Machine-learning estimates, not calculations

crystal & space group & case & method & remark & result \\
\hline
Hf0.5Zr0.5O2 in hafnia's polar orthorhombic form, with Hf and Zr in alternate (001) planes & - & La on the Zr site next to Sc replacing a Hf atom & ML-estimated HSE06 & shallow levels aren't counted & +2/+1 level, VBM-referenced 0.46 eV \\
β-Si3N4 & - & O_N-Y_Si complex & surrogate HSE06 & shallow levels aren't counted & 0/-2 ionization level above the VBM 4.71 eV \\
wurtzite BeO & P63mc & single Ta atom replacing Be with B on the Be sublattice as its nearest neighbour & surrogate HSE06 & - & pair binding energy (B_Be(-3) + Ta_Be(-1) → B_Be–Ta_Be(-4)) 1.83 eV \\
3C-SiC & - & vacancy-mediated Mg_Si (V_Si partner) in the -1 charge state & ML-predicted HSE06 & - & migration energy 4.89 eV \\
cuprite Cu2O & - & La_int in the +3 charge state & surrogate r2SCAN & - & migration energy 0.71 eV \\
alpha-Al2O3 & - & Cu substituting for Al in the first coordination shell of the Fe-on-Al substitution & surrogate HSE06 & - & E_B (neutral) 0.58 eV \\
zinc-blende ZnSe & - & Ge_Zn-O_Se complex & ML-estimated HSE06 & - & binding energy (positive if they attract) (Ge_Zn(+2) + O_Se(0) → Ge_Zn–O_Se(+2)) 0.24 eV \\
zinc-blende BN & - & nearest-neighbor pair of a B vacancy and a La atom occupying a B site & surrogate HSE06 & - & binding energy for E_F pinned at mid-gap 2.9 eV \\
α-quartz SiO2 & P3221 & C on O's site next to Si on O's site & estimated HSE06 & - & binding energy at E_F = the valence band's top 0.56 eV \\
zinc-blende AlAs & - & Ga_As-S_As complex & estimated HSE06 & - & binding energy for all-neutral constituents 1.84 eV \\
silicon & - & Pd on Si's site next to interstitial K & surrogate HSE06 & - & fixed-charge binding energy (q = -1) 0.76 eV \\
wurtzite GaN & - & Y_Ga-Co_i complex & ML-HSE06 & - & energy gain upon Y_Ga(0) + Co_i(+2) → Y_Ga–Co_i(+2) 0.22 eV \\
o-HfO2 & Pca21 & Cr_i-Li_i complex & ML-HSE06 & shallow levels aren't counted & position of the -1/-3 level above the VBM 5.69 eV \\
diamond-cubic Ge & Fd-3m & complex of a lithium interstitial and an oxygen atom at an interstitial site & ML-HSE06 & - & binding energy (positive if they attract) (between neutral defects) 0.38 eV \\
wurtzite ZnO & - & Re on the Zn site paired with a Sn_Zn substitution & surrogate HSE06 & - & neutral complex dissociation energy 0.28 eV \\
zinc-blende ZnTe & - & one Cl atom in place of a host Te atom and the K-on-Zn substitution on neighbouring sites & ML-predicted HSE06 & shallow levels aren't counted & 0/-2 level relative to the VBM 2.09 eV \\
β-Ga2O3 & - & 1NN complex of Na at an interstitial site with a single Cr interstitial & ML-predicted HSE06 & shallow levels aren't counted & ε(+2/+1) above the valence band maximum 3.33 eV \\
zinc-blende GaAs & - & interstitial Mn atoms carrying total charge +3 & estimated r2SCAN & - & migration barrier 0.88 eV \\
monoclinic ZrO2 & P21/c & vacancy on the Zr sublattice in the first coordination shell of Sc at a site normally held by Zr & surrogate HSE06 & shallow levels aren't counted & ε(-2/-3) above the valence band maximum 2.16 eV \\
zinc-blende InP & F-43m & substitutional C on the P site in the first coordination shell of Be substituting for In & ML-estimated HSE06 & - & complex binding energy, Be_In(-1) + C_P(-1) → Be_In–C_P(-2) -0.63 eV \\
rutile SnO2 & - & complex of Cl on the O site and a H atom at an interstitial site & ML-predicted HSE06 & - & complex binding energy for total charge +2 -0.26 eV \\
C & Fd-3m & complex of Mo on the C site and a C vacancy & ML-predicted HSE06 & - & neutral binding energy 11.1 eV \\
rock-salt MgO & - & potassium in place of one magnesium atom paired with a beryllium interstitial & ML-HSE06 & - & binding energy associated with K_Mg(0) + Be_i(+2) → K_Mg–Be_i(+2) 0.5 eV \\
wurtzite AlN & - & As at an Al site next to a C_N substitution & ML-estimated HSE06 & shallow levels aren't counted & +2/+1 thermodynamic level (from VBM) 0.06 eV \\
hexagonal La2O3 & - & I in interstitial configuration, q = +1 & ML-predicted r2SCAN & - & migration barrier 0.94 eV \\
rhombohedral LaAlO3 & R-3c & single La interstitial next to C substituting for O & ML-predicted HSE06 & - & energy released by the reaction C_O(+4) + La_i(+3) → C_O–La_i(+7) -1.3 eV \\
bixbyite In2O3 & - & Be_In-Ni_i complex & estimated HSE06 & shallow levels aren't counted & thermodynamic +2/+1 level above the valence band 0.25 eV \\
InGaZnO4 & P2/m & sodium in place of one zinc atom next to scandium at an indium site, an ordered alloy & estimated HSE06 & shallow levels aren't counted & location of ε(0/-1) above the valence band edge 0.47 eV \\
zinc-blende GaSb & - & Pt in interstitial configuration [0] & surrogate r2SCAN & - & activation energy for migration 0.51 eV \\
zinc-blende ZnS & - & nearest-neighbor pair of a Zn vacancy and substitutional Zn on the S sublattice & ML-HSE06 & - & binding energy (positive if they attract) (between neutral defects) 5.03 eV \\
2H-WS2 & P63/mmc & Cl_S-Hf_W complex & surrogate HSE06 & - & energy gain upon Cl_S(+1) + Hf_W(-2) → Cl_S–Hf_W(-1) 1.49 eV \\
zinc-blende CdTe & - & W_Cd-V_Te complex & surrogate HSE06 & - & binding energy at E_F = the valence band's top -1.01 eV \\